Estimated by a model fitted to DFT

{"compound": "monoclinic HfO2", "space_group": "P21/c", "system": "interstitial F next to interstitial N", "method": "ML-hybrid DFT (HSE06)", "remark": "shallow levels aren't counted", "transition level above valence band (0/-2) [eV]": 2.96}
{"compound": "monoclinic Ga2O3", "system": "(Ag_{Ga} + N_{O}) complex", "method": "ML-estimated hybrid DFT (HSE06)", "binding energy (positive if they attract) (Ag_Ga(+1) + N_O(+4) → Ag_Ga–N_O(+5)) [eV]": 1.96}
{"compound": "N4 Si3", "space_group": "#176", "system": "diffusion of N-site Se via N vacancies, β-phase, charge state +2", "method": "estimated DFT (r2SCAN)", "migration barrier [eV]": 4.97}
{"compound": "Al1 N1", "system": "(Mo_{Al} + Sc_{Al}) complex", "method": "ML-predicted hybrid DFT (HSE06)", "binding energy (positive if they attract) (Mo_Al(-1) + Sc_Al(0) → Mo_Al–Sc_Al(-1)) [eV]": 0.34}
{"compound": "4H-SiC", "system": "(P_{Si} + Be_{i}) complex", "method": "ML-hybrid DFT (HSE06)", "binding energy (positive if they attract) (P_Si(+1) + Be_i(+2) → P_Si–Be_i(+3)) [eV]": -1.1}
{"compound": "rutile SnO2", "space_group": "#136", "system": "(Be_{Sn} + K_{Sn}) complex", "method": "ML-predicted hybrid DFT (HSE06)", "binding energy (positive if they attract) (Fermi level at the conduction band's bottom) [eV]": -1.31}
{"compound": "Ga1 N1", "system": "(In_{Ga} + O_{i}) complex", "method": "ML-hybrid DFT (HSE06)", "binding energy (positive if they attract) (Fermi level at the valence band's top) [eV]": -0.1}
{"compound": "rutile GeO2", "system": "(V_{O} + Cl_{i}) complex", "method": "surrogate hybrid DFT (HSE06)", "remark": "shallow levels aren't counted", "transition level above valence band (+3/+1) [eV]": 1.67}